The (102) surface of MgAg4Ga (space group P4/mmm) was studied in ML-r²SCAN, where its surface energy equals 0.86 J/m2.